Estimates, from a fitted model

Table. ML-estimated lattice thermal conductivity [W/m·K].
Fe1 In1 Ta1 is 5.6
Co1 Os1 Si6 is 7.5
Y2GeSe4 (R-3m) is 1.49
La1 Na1 S4 Sn1 is 1.24
Br5 Rb2 Ti1 (Pnma, no. 62) is 0.443
LuCo2Ge2 is 7.4
Co1 P1 Zr1 is 15.9
Ag7 S2 Sm3 Te6 is 0.52
In6FeGe2 is 1.41
Cu0.008Ag0.002Bi2S3 is 0.99
Gd0.05Cu0.95Re2O8 is 1.54
Ta0.81Co0.96SbRh0.04 (F-43m, no. 216) is 2.82
Sr2SbS5Ga is 1.03
Yb0.5Ca0.5Mg2Bi2 is 1.94
Ce0.9Fe4P7.2Sb4.8 is 4.67
C1 S3 Tl2 is 0.485
K2Al2P3 (P21/c) is 2.37
Ge1 Si1 Tm1 is 3.55
Al1 Ba3 Sb3 is 0.86
Fe2 In1 Nb1 is 10.7
CoSi0.87Sn0.13 is 6.7
Cu1 Nb3 S6 is 4.58
Ta0.81RhGe0.05Bi0.95 is 2.06
Mg0.25Nb0.81Co0.75Sb is 4.03
Be1 Nb1 Sn1 is 8.0